At the ML-HSE06 + spin-orbit coupling level, the interface of Si1−xGex (x = 0.5625) with GaAs1−xPx (x = 0.375), strained to In0.25Ga0.75As (110) (remark: this method failed a lab check) shows an electron barrier from the first layer into the second of 0.16 eV.

According to ML-HSE06 + spin-orbit coupling, In0.875Ga0.125As/Al0.5625Ga0.4375As0.5Sb0.5 on InP(110) (remark: this method failed a lab check) has an electron barrier from the first layer into the second of 1.06 eV.

At the ML-HSE06 + spin-orbit coupling level, In0.125Al0.6875Ga0.1875As0.5625P0.4375/In0.5Al0.25Ga0.25As0.25P0.75 on Ge(110) (remark: this method failed a lab check) shows an electron barrier from the first layer into the second of 0.04 eV.

At the ML-HSE06 + spin-orbit coupling level, the interface of AlAs1−xPx (x = 0.8125) with AlxGa1−xP (x = 0.75), strained to GaAs (001) (remark: this method failed a lab check) shows an electron barrier from the first layer into the second of 0.05 eV.

According to ML-HSE06 + spin-orbit coupling, the interface of In0.375Ga0.625As0.0625Sb0.9375 with InSb, strained to InP (001) (remark: this method failed a lab check) has an electron barrier from the first layer into the second of -0.24 eV.

According to ML-HSE06 + spin-orbit coupling, the interface of GaP with InxAl1−xP (x = 0.25), strained to In0.3125Ga0.6875As (001) (remark: this method failed a lab check) has an electron barrier from the first layer into the second of 0.02 eV.

At the ML-HSE06 + spin-orbit coupling level, the interface of In0.25Ga0.75As0.125P0.875 with In0.1875Ga0.8125P0.6875Sb0.3125, strained to GaAs (001) (remark: this method failed a lab check) shows an electron barrier from the first layer into the second of 0.07 eV.

At the ML-HSE06 + spin-orbit coupling level, Al0.0625Ga0.9375N/In0.3125Al0.375Ga0.3125N on GaN(0001) (remark: this method failed a lab check) shows an electron barrier from the first layer into the second of -0.52 eV.

According to ML-HSE06 + spin-orbit coupling, In0.5625Ga0.4375P/GaAs0.8125P0.1875 on Ge(110) (remark: this method failed a lab check) has an electron barrier from the first layer into the second of -0.07 eV.

At the ML-HSE06 + spin-orbit coupling level, the interface of InxAl1−xP (x = 0.75) with GaP, strained to GaP (001) (remark: this method failed a lab check) shows an electron barrier from the first layer into the second of 0.31 eV.

According to ML-HSE06 + spin-orbit coupling, the interface of In0.125Al0.8125Ga0.0625As0.1875P0.8125 with Al0.25Ga0.75As0.8125Sb0.1875, strained to In0.3125Ga0.6875As (001) (remark: this method failed a lab check) has an electron barrier from the first layer into the second of 0.21 eV.

At the ML-HSE06 + spin-orbit coupling level, Ge/In0.0625Al0.6875Ga0.25As0.0625P0.75Sb0.1875 on Si(001) (remark: this method failed a lab check) shows an electron barrier from the first layer into the second of -0.26 eV.

According to ML-HSE06 + spin-orbit coupling, the interface of In0.1875Al0.375Ga0.4375As with Cd0.5Mg0.5S0.9375Te0.0625, strained to InP (001) (remark: this method failed a lab check) has an electron barrier from the first layer into the second of -0.02 eV.

At the ML-HSE06 + spin-orbit coupling level, the interface of InAs with Al0.8125Ga0.1875As0.125Sb0.875, strained to GaAs (110) (remark: this method failed a lab check) shows an electron barrier from the first layer into the second of 0.52 eV.

At the ML-HSE06 + spin-orbit coupling level, the interface of GaAs1−xPx (x = 0.25) with InxGa1−xP (x = 0.3125), strained to GaP (001) (remark: this method failed a lab check) shows an electron barrier from the first layer into the second of -0.07 eV.

According to ML-HSE06 + spin-orbit coupling, In0.5Ga0.5P/In0.75Al0.25As0.75P0.25 on GaP(001) (remark: this method failed a lab check) has an electron barrier from the first layer into the second of -0.39 eV.